monoclinic DyNa3Br6 in P21/c, no. 14 by ML-r2SCAN and r2SCAN+rVV10 -> electronic dielectric constant 3.09
rhombohedral TaTiBaNaO6 in R3m, no. 160 by ML-r²SCAN -> r2SCAN-calculated ε_inf 5.10